ML-r2SCAN+rVV10 predicts that bilayer 1T′-MoI2 (remark: this method failed a lab check) has a work of separation W$_{sep}$ of 0.22 J/m^2. ML-r2SCAN+rVV10 predicts that AlSb(110) with a BaTe(100) overlayer (remark: this method failed a lab check) has a W$_{sep}$ of 0.4 J/m^2. ML-r2SCAN+rVV10 with HSE06 band edges predicts that monolayer GaTe on Ga(010) (remark: this method failed a lab check) has a Schottky barrier to the conduction band of 0.7 eV. ML-DFT-r2SCAN gives an InSc$_{2}$S(10-11) slab in P6$_{3}$/mmc, #194 a work function φ of 3.5 eV. ML-r2SCAN+rVV10 predicts that InGaSe3 in P31c has a formation energy per atom of -0.7 eV/atom. ML-DFT-r2SCAN predicts that a MnTh$_{3}$Si$_{5}$(10-11) slab in P6/mmm, #191 has a work function φ of 3.7 eV. ML-r2SCAN+rVV10 predicts that Mo(100) with a RhF$_{3}$(0001) overlayer (remark: this method failed a lab check) has a W$_{sep}$ of 4.4 J/m^2. ML-DFT-r2SCAN gives the InGaAs$_{2}$(001)/PdSn$_{4}$ interface an interfacial energy per unit area (γ$_{int}$) of 0.6 J/m^2. ML-DFT-HSE06 gives an ilmenite-type MnMgO$_{3}$(0001) slab (from the bulk band edges) an IP of 6.8 eV. ML-DFT-r2SCAN gives the (101) surface of RaLu2O4 in Pnma (from the bulk band edges) an IP of 4.5 eV. ML-r2SCAN+rVV10 with HSE06 band edges predicts that Cs$_{2}$O(0001) with an YCuS$_{2}$(100) overlayer has a valence band offset (YCuS$_{2}$ relative to Cs$_{2}$O) of -1.9 eV. ML-r2SCAN+rVV10 with HSE06 band edges predicts that Pm-3m MgPd(100) on Fm-3m K2Te(111) (remark: this method failed a lab check) has a Schottky barrier to the conduction band of 0.5 eV. ML-DFT-HSE06 predicts that Zn$_{2}$MgP$_{2}$ in P4$_{2}$/nmc, #137 has a predicted band-gap energy of 1.5 eV. ML-DFT-HSE06 gives As$_{8}$Se$_{9}$ in R-3m, #166 a predicted band-gap energy of 0.1 eV. ML-r2SCAN+rVV10 predicts that amorphous (ZrO$_{2}$)$_{0.599}$(Al$_{2}$O$_{3}$)$_{0.198}$(BaO)$_{0.204}$ (remark: a learned potential made the glass) has a density of 4.8 g cm⁻³. ML-DFT-r2SCAN predicts that CsYO2 in P31m has an ε$_{s}$ of 15. ML-r2SCAN+rVV10 with HSE06 band edges gives CoSi(110) on top of CdTe(110) (remark: this method failed a lab check) a Schottky barrier to the conduction band of 0.1 eV. ML-r2SCAN+rVV10 gives amorphous (Sc$_{2}$O$_{3}$)$_{0.405}$(TiO$_{2}$)$_{0.413}$(Ta$_{2}$O$_{5}$)$_{0.183}$ (remark: a learned potential made the glass) an E of 124 GPa. ML-DFT-r2SCAN predicts that Cu$_{3}$Sr$_{2}$O$_{4}$Cl$_{2}$ in I4/mmm, #139 has a shear modulus μ of 32 GPa. ML-r2SCAN with HSE06's shift predicts that amorphous (SnO$_{2}$)$_{0.529}$(Al$_{2}$O$_{3}$)$_{0.206}$(SiO$_{2}$)$_{0.181}$(In$_{2}$O$_{3}$)$_{0.084}$ (remark: a learned potential made the glass; this method failed a lab check) has a predicted Tauc optical gap of 3.2 eV. ML-r2SCAN+U gives a MnBeO$_{2}$(31-1) slab in C2/m, #12 (from the bulk band edges) an IP of 4.4 eV. ML-r2SCAN+rVV10 with HSE06 band edges predicts that Be(0001) on top of Sc$_{2}$O$_{2}$S(0001) (remark: this method failed a lab check) has a Schottky barrier to the conduction band of 0.9 eV. ML-DFT-r2SCAN gives IrRhSr$_{2}$O$_{8}$ in P-1, #2 a shear modulus μ of 36 GPa. ML-DFT-r2SCAN predicts that AgCuIr in R-3, #148 has a bulk modulus K of 181 GPa. ML-DFT-HSE06 predicts that the (102) surface of BaNd2MgS5 in I4/mcm (from the bulk band edges) (remark: 4f levels left out) has an IP of 5.5 eV. ML-DFT-r2SCAN predicts that Hf2Ga3 on AlN(0001) has an interfacial energy per unit area (γ$_{int}$) of 2.1 J/m^2. ML-r2SCAN+rVV10 with HSE06 band edges predicts that the CuPd(110)–β-silicon nitride-structured Si$_{3}$N$_{4}$(10−10) interface has a Schottky barrier to the conduction band of 3.9 eV. ML-r2SCAN+rVV10 predicts that NaLiC$_{2}$O$_{4}$·8H$_{2}$O in P-1, #2 has a shear modulus μ of 10 GPa. ML-HSE06 + SOC predicts that the In$_{0.75}$Al$_{0.25}$As$_{0.5625}$P$_{0.4375}$/In$_{0.4375}$Al$_{0.0625}$Ga$_{0.5}$As$_{0.875}$Sb$_{0.125}$ heterojunction, coherently strained to (001)-oriented In$_{0.4375}$Al$_{0.5625}$As (remark: this method failed a lab check) has a valence band offset (In$_{0.75}$Al$_{0.25}$As$_{0.5625}$P$_{0.4375}$ relative to In$_{0.4375}$Al$_{0.0625}$Ga$_{0.5}$As$_{0.875}$Sb$_{0.125}$) of -0.4 eV. ML-r2SCAN+rVV10 gives amorphous C$_{75}$H$_{14}$Si$_{11}$ (ρ = 2.959 g/cm³) (remark: a learned potential made the glass) an energy of formation of 0.5 eV/atom. ML-r2SCAN+rVV10 gives I-42d CuBS2(110) on I4/mmm Na2HgO2(001), fit 2 (remark: this method failed a lab check) a W$_{sep}$ of 0.2 J/m^2. ML-r2SCAN+rVV10 with HSE06 band edges predicts that TaSe$_{3}$(10-2) on top of SmSF(001) (remark: this method failed a lab check; 4f levels left out) has a Schottky barrier to the conduction band of 0.4 eV.